Machine-learning estimates, not calculations

Crystal	Theory	Remark	Work of separation [J/m²]
ScSi(001) [Cmcm] on a SrMg$_2$Sb$_2$(0001) [P$\bar{3}$m1] substrate	surrogate r2SCAN+rVV10	this method failed a lab check: work of separation	0.97
Fm-3m GeTe(110) on F-43m AlSb(100)	surrogate r2SCAN+rVV10	-	0.73
Ti$_2$Se(010) [Pnnm] on a Cu(111) [Fm$\bar{3}$m] substrate	surrogate r2SCAN+rVV10	-	2.64
P63/mmc PtSb(10-10) on Fm-3m ThP(100)	surrogate r2SCAN+rVV10	-	1.33
LiTa$_3$O$_8$(110) [C2/c] on a CdAs$_2$O$_6$(10$\bar{1}$0) [P$\bar{3}$1m] substrate	surrogate r2SCAN+rVV10	-	0.83
Pt$_5$Se$_4$(001) [P2$_1$/c] on a CoAl(110) [Pm$\bar{3}$m] substrate	surrogate r2SCAN+rVV10	-	2.12
I4/mmm ZrAl3(001) on Pm-3m LaPd3(110)	surrogate r2SCAN+rVV10	-	3.82
ScSi(001) [Cmcm] on a Cr$_5$B$_3$(112) [I4/mcm] substrate	surrogate r2SCAN+rVV10	-	3.34
Ti$_2$AlN(0001) [P6$_3$/mmc] on a TiSi(110) [Pnma] substrate	surrogate r2SCAN+rVV10	-	3.92
ZrC(100) [Fm$\bar{3}$m] on a CaCd$_2$As$_2$(10$\bar{1}$1) [P$\bar{3}$m1] substrate	surrogate r2SCAN+rVV10	this method failed a lab check: work of separation	0.85
TaTe$_4$(100) [P4/mcc] on a Cu$_2$GeSe$_3$(010) [Cc] substrate	surrogate r2SCAN+rVV10	this method failed a lab check: work of separation	0.34
Cu(111) on YSi(111) (CrB structure)	surrogate r2SCAN+rVV10	this method has passed no lab check, and failed one on pairs that react	2.42
CsPbBr$_3$(010) [Pnma] on a ZnGa$_2$O$_4$(100) [Fd$\bar{3}$m] substrate	surrogate r2SCAN+rVV10	-	1.07
PtSb(10$\bar{1}$1) [P6$_3$/mmc] on a MgS(100) [Fm$\bar{3}$m] substrate	surrogate r2SCAN+rVV10	this method failed a lab check: work of separation	0.77
Cmcm SrSn(001) on Fm-3m Rh(111)	surrogate r2SCAN+rVV10	-	2.42
CuAu(101)/NaCl(110) (rock salt structure)	surrogate r2SCAN+rVV10	this method failed a lab check: a work of adhesion's change between two substrates	0.48